Machine-learning estimates, not calculations

Compound  Symmetry  Case  Theory  Result
zinc-blende AlAs  -  substitutional Ga on the Al site directly beside the C_As substitutional defect  estimated HSE06  binding energy of the pair in charge state -1 -0.02 eV
wurtzite GaN  P63mc  nearest-neighbor pair of interstitial Ni and an Ag_Ga substitution  ML-predicted HSE06  binding energy, neutral complex from neutral partners 2.99 eV
wurtzite AlN  -  zinc atom occupying an aluminum site next to a lithium interstitial  surrogate HSE06  binding energy (Fermi level at the valence band's top) 0.17 eV
2H-WS2  P63/mmc  nearest-neighbor pair of an Y_W substitution and Sn replacing a W atom  surrogate HSE06  binding energy (positive if they attract) (between neutral defects) 0.47 eV
zinc-blende GaSb  -  N on Sb's site next to Y on Ga's site  surrogate HSE06  pair binding energy for a Fermi level at the conduction band's bottom 0.73 eV
h-BN  P63/mmc  Hf substituting for B directly beside Ga at a site normally held by B  ML-estimated HSE06  association energy for Ga_B(0) + Hf_B(-1) → Ga_B–Hf_B(-1) 1.1 eV
zinc-blende SiGe  F-43m  In on Si's site next to Li on Ge's site, an ordered alloy  ML-predicted HSE06  binding energy in the neutral charge state 1.11 eV
quartz-type GeO2  -  Be on Ge's site next to W on Ge's site  ML-predicted HSE06  complex binding energy with E_F at the conduction band's bottom 0.44 eV
germanium  -  Ni-on-Ge substitution as a nearest neighbour of Re occupying one Ge site  estimated HSE06  binding energy of the 0 complex 1.48 eV
Hf0.5Zr0.5O2 in hafnia's polar orthorhombic form, with Hf and Zr in alternate (001) planes  -  complex of Te in place of one O atom and a Ti atom occupying a Zr site  ML-HSE06  association energy for Te_O(-2) + Ti_Zr(-2) → Te_O–Ti_Zr(-4) 0.33 eV
α-quartz SiO2  -  germanium substituting for silicon paired with tellurium at an oxygen site  estimated HSE06  stabilization energy of the pair in Ge_Si(-1) + Te_O(-1) → Ge_Si–Te_O(-2) 1.33 eV
zircon-type ZrSiO4  -  Li_Zr-Lu_Zr pair  estimated HSE06  binding energy, neutral complex from neutral partners 0.87 eV
beta-Si3N4  P63/m  B replacing a Si atom next to substitutional Y on the Si sublattice  ML-predicted HSE06  binding energy (positive if they attract) (B_Si(0) + Y_Si(+1) → B_Si–Y_Si(+1)) 1.33 eV
monoclinic ZrO2  -  W_Zr-K_i complex  estimated HSE06  binding energy associated with W_Zr(+1) + K_i(+1) → W_Zr–K_i(+2) 0.01 eV
silicon  -  Pd_Si substitutional defect and a single Bi atom replacing Si on neighbouring sites  surrogate HSE06  association energy for Bi_Si(+1) + Pd_Si(0) → Bi_Si–Pd_Si(+1) 0.22 eV
rutile SnO2  -  substitutional carbon on the oxygen sublattice next to gallium substituting for tin  ML-predicted HSE06  binding energy of the pair in charge state +1 1.75 eV
o-HfO2  Pca21  Te on O's site next to Y on Hf's site  ML-estimated HSE06  binding energy of the -3 complex 0.18 eV
InGaZnO4  P2/m  complex of substitutional Ge on the Ga sublattice and the O vacancy, an ordered alloy  ML-estimated HSE06  binding energy (positive if they attract) (Ge_Ga(+1) + v_O(0) → Ge_Ga–v_O(+1)) 0.27 eV
alpha-Al2O3  R-3c  Ba on Al's site next to Hf on Al's site  estimated HSE06  binding energy (positive if they attract) (between neutral defects) 6.15 eV
4H-SiC  -  Mg on the Si sublattice as a nearest neighbour of substitutional Sb on the Si site  estimated HSE06  charge-neutral pair binding energy 2.93 eV
β-Ga2O3  -  extra K atom between lattice sites paired with substitutional Si on the Ga site at nearest-neighbour distance  surrogate HSE06  binding energy with the Fermi level at the host's own trapped hole's level -0.36 eV
hexagonal La2O3  -  complex of Nb in place of one La atom and interstitial Cr  ML-predicted HSE06  binding energy (attraction positive) for Nb_La(+2) + Cr_i(+1) → Nb_La–Cr_i(+3) 0.44 eV
2H-WSe2  -  vacancy of W next to interstitial K  ML-HSE06  complex binding energy, v_W(-1) + K_i(+1) → v_W–K_i(0) 0.83 eV
zinc-blende CdTe  -  In_Cd-Mg_Cd complex  surrogate HSE06  binding energy for E_F pinned at the conduction band's bottom 0.04 eV
diamond  -  beryllium atom occupying a carbon site paired with a manganese interstitial  ML-HSE06  energy gain upon Be_C(-2) + Mn_i(+1) → Be_C–Mn_i(-1) 3.71 eV
wurtzite ZnO  P63mc  complex of a Be_i interstitial and interstitial C  estimated HSE06  binding energy (positive if they attract) (between neutral defects) 0.8 eV
cubic Sc2O3  Ia-3  complex of C replacing an O atom and Re at a Sc site  ML-estimated HSE06  binding energy for E_F pinned at the conduction band's bottom 0.38 eV
cubic Y2O3  -  Ta on Y's site next to interstitial Mn  ML-HSE06  binding energy at E_F = the conduction band's bottom 0.7 eV
hafnon (HfSiO4)  -  Be_Si-C_i pair  estimated HSE06  pair binding energy at total charge 0 3.7 eV
wurtzite BeO  P63mc  Hf at a site normally held by Be with the B_Be substitutional defect as its nearest neighbour  ML-predicted HSE06  binding energy for B_Be(-3) + Hf_Be(0) → B_Be–Hf_Be(-3) 3.2 eV
zinc-blende InP  -  substitutional Te on the P site next to an extra H atom between lattice sites  surrogate HSE06  binding energy (positive if they attract) (Te_P(+1) + H_i(-1) → Te_P–H_i(0)) 0.65 eV
bixbyite In2O3  Ia-3  As atom occupying an O site next to Mo in place of one In atom  estimated HSE06  defect-pair binding energy for As_O(0) + Mo_In(+2) → As_O–Mo_In(+2) 1.77 eV